Surrogate-model predictions

| Compound | Theory | Remark | Work of interfacial separation [J m⁻²] |
|---|---|---|---|
| hexagonal tantalum diboride (0001) on top of indium monoselenide (0001) [P-6m2] | ML-predicted r2SCAN+rVV10 | this method failed a lab check: work of separation | 1.83 |
| fcc copper (100) on top of hexagonal Ti2AlC (0001) | ML-predicted r2SCAN+rVV10 | - | 4.33 |
| α-V3S (110) on top of C15 YRh2 (110) | ML-predicted r2SCAN+rVV10 | - | 3.5 |
| orthorhombic silicon diselenide (010) on top of cubic potassium magnesium fluoride (110) | ML-predicted r2SCAN+rVV10 | - | 0.19 |